ML-r²SCAN predicts that Pd in Au at 600 K has a free energy change per solute atom on segregation from the bulk to grain boundaries of -0.06 eV. ML-r²SCAN gives Pt with Be in solid solution (550 K) a free energy change per solute atom on segregation from the bulk to grain boundaries of -0.40 eV. ML-r²SCAN gives the Ru impurity in HCP Co at T = 400 K a free energy change per solute atom on segregation from the bulk to grain boundaries of -0.20 eV. ML-r²SCAN predicts that O in Pd at 850 K has a free energy change per solute atom on segregation from the bulk to grain boundaries of -0.50 eV. ML-r²SCAN gives Ti with Br in solid solution (900 K) a free energy change per solute atom on segregation from the bulk to grain boundaries of -0.53 eV. ML-r²SCAN predicts that Ta with O in solid solution (700 K) has a free energy change per solute atom on segregation from the bulk to grain boundaries of -1.35 eV. ML-r²SCAN predicts that Mo with P in solid solution (650 K) has a free energy change per solute atom on segregation from the bulk to grain boundaries of -1.80 eV. ML-r²SCAN gives Ti with N in solid solution (450 K) a free energy change per solute atom on segregation from the bulk to grain boundaries of -0.09 eV. ML-r²SCAN predicts that Pt with K in solid solution (750 K) has a free energy change per solute atom on segregation from the bulk to grain boundaries of -1.26 eV. ML-r²SCAN gives Al with Ru in solid solution (500 K) a free energy change per solute atom on segregation from the bulk to grain boundaries of -0.48 eV. ML-r²SCAN predicts that Rh with Ni in solid solution (800 K) has a free energy change per solute atom on segregation from the bulk to grain boundaries of -0.21 eV. ML-r²SCAN predicts that W with Tl in solid solution (600 K) has a free energy change per solute atom on segregation from the bulk to grain boundaries of -1.89 eV.